Approximate values: calculated results with some random noise added.

The approximate HSE06 number for the metastable transition level below conduction band (+3/+2) of N on O's site next to interstitial H in α-Al2O3 (R-3c) is 7.5 eV.
Question: For the (Sn$_\text{Hf}$ + S$_\text{O}$) complex in monoclinic hafnium oxide (P2$_1$/c) (remark: S_O–Sn_Hf(+8) has rearranged away from the named sites; the host may rearrange around S_O–Sn_Hf(+8); S_O–Sn_Hf(+8) may not be converged; a level of S_O–Sn_Hf may be missing), what is the metastable transition level below conduction band (+8/+7) in approximate HSE06? Answer: 2.5 eV.
Note that the approximate HSE06 metastable transition level below conduction band (-1/-2) for the (C$_\text{O}$ + Al$_\text{Hf}$) complex in HZO (Pc, long-range-ordered alloy) is about 2.3 eV.
The metastable transition level below conduction band (0/-1) for the (Mg$_\text{Zr}$ + Hf$_\text{Zr}$) complex in baddeleyite (zirconia), according to approximate HSE06, is 3.64 eV.
Method: approximate HSE06; property: metastable transition level below conduction band (-2/-3); structure: the (N$_\text{i}$ + Si$_\text{Hf}$) complex in baddeleyite-type hafnium oxide (remark: the host may rearrange around Si_Hf–N_i(-3)); value: about 3.19 eV.
The metastable transition level below conduction band (0/-1) that approximate HSE06 assigns to the (H$_\text{i}$ + B$_\text{Si}$) complex in disilicon dinitride oxide (Cmc2$_1$) is about 0.48 eV.
For the (V$_\text{Y}$ + N$_\text{O}$) complex in cubic yttrium oxide (Ia-3), the approximate HSE06 metastable transition level below conduction band (-1/-2) is 2.4 eV.
With the approximate HSE06 functional, the metastable transition level below conduction band (0/-1) for the (V$_\text{Ga}$ + Zr$_\text{Ga}$) complex in β-gallium oxide (C2/m) (remark: Zr_Ga–v_Ga can rearrange into a lower defect) works out to about 3.0 eV.
At the approximate HSE06 level, the metastable transition level below conduction band (+4/+3) for N on O's site next to Si on Al's site in rhombohedral LaAlO3 (R-3c) is about 3.75 eV.
The approximate HSE06 value of the metastable transition level below conduction band (-3/-4) for the (Mg$_\text{Hf}$ + Ba$_\text{Hf}$) complex in monoclinic hafnium oxide (P2$_1$/c) is 2.91 eV.
With exchange and correlation described by approximate HSE06, the metastable transition level below conduction band (+3/+2) for Mg on Si's site next to Si on N's site in β-Si3N4 (P63/m) is 3.2 eV.
